Crystal & Space group & Functional & Remark & Result \\
\hline
IrTc on HfO2, with 7 interfacial O atoms per nm² & - & ML-r²SCAN & a learned potential made the glass & unrelaxed W_sep 2.39 J m⁻² \\
amorphous W0.54Ti0.39Sn0.07O2.54 & - & ML-r2SCAN+rVV10 & a learned potential made the glass & gravimetric density 5.12 g cm⁻³ \\
C9H6N2O & P-1 & ML-r2SCAN+rVV10 & - & shear modulus 6.0 GPa \\
crystalline Zr on ZrO2 & - & ML-r²SCAN & a learned potential made the glass & unrelaxed W_sep 4.45 J m⁻² \\